Estimated by a model fitted to DFT

ML-estimated hybrid DFT (HSE06) gives a defect pair of a copper interstitial and a nitrogen interstitial (Cu_i–N_i) in monoclinic hafnium(IV) oxide (remark: shallow levels aren't counted) a transition level above valence band (+3/+2) of 1.9 eV.